Output of a DFT surrogate for materials that may not exist (not calculations):

the interface of Zn<sub>x</sub>Cd<sub>1−x</sub>Se (x = 0.4375) with Cd<sub>0.875</sub>Mg<sub>0.125</sub>S<sub>0.875</sub>Se<sub>0.125</sub> grown on InP(001) was studied in ML-HSE06 + spin-orbit coupling (remark: this method failed a lab check), where its conduction band offset of Cd<sub>0.875</sub>Mg<sub>0.125</sub>S<sub>0.875</sub>Se<sub>0.125</sub> with respect to Zn<sub>0.4375</sub>Cd<sub>0.5625</sub>Se equals -0.03 eV.
HfMgAlGaO<sub>6</sub> in I4<sub>1</sub>md was studied in ML-r2SCAN, where its static dielectric constant κ equals 16.2.
TiIr2 in Fd-3m was studied in ML-r2SCAN, where its compression modulus equals 278 GPa.
a RuCo gate on a-SiO<sub>2</sub> was studied in ML-r2SCAN (remark: a learned potential made the glass), where its unrelaxed W<sub>sep</sub> equals 0.87 J/m2.
Within ML-r2SCAN+rVV10, ZnIn<sub>2</sub>Br<sub>4</sub> in P2<sub>1</sub> is found to have an estimated band gap of 2.71 eV.
CsDy(CO<sub>3</sub>)<sub>2</sub> in C2/c was studied in ML-r2SCAN, where its ΔH<sub>f</sub> equals -2.31 eV/atom.
Within an ML model of a dielectric-dependent hybrid + spin-orbit coupling, the interface of BaSnO<sub>3</sub> with BaSn<sub>x</sub>Ge<sub>1−x</sub>O<sub>3</sub> (x = 0.5) grown on KTaO<sub>3</sub>(001) (remark: this method failed a lab check) is found to have a conduction band offset of BaSn<sub>0.5</sub>Ge<sub>0.5</sub>O<sub>3</sub> with respect to BaSnO<sub>3</sub> of -1.32 eV.
Within ML-r2SCAN+U, SiCr<sub>2</sub>(P<sub>2</sub>O<sub>7</sub>)<sub>2</sub> in P-1 is found to have an effective mass of electrons of 4.0 mₑ.
the Ta (110)/single-layer Sb<sub>2</sub>Te<sub>3</sub> junction was studied in ML-r2SCAN+rVV10, where its unrelaxed work of adhesion equals 4.02 J/m2.
Sr<sub>6</sub>SmCoN<sub>6</sub> in P1 was studied in ML-r2SCAN, where its effective mass of electrons equals 7.1 mₑ.
Within ML-PBEsol, ZrTiRh<sub>2</sub> in Cmcm is found to have a ΔH<sub>f</sub> of -0.80 eV/atom.
Within ML-r2SCAN, Ba<sub>4</sub>BiAsO in Cmcm is found to have a static dielectric constant κ of 31.0.